At the ML-rev-vdW-DF2 level, Sn2Te [P-3] shows a predicted bandgap of 0.00 eV.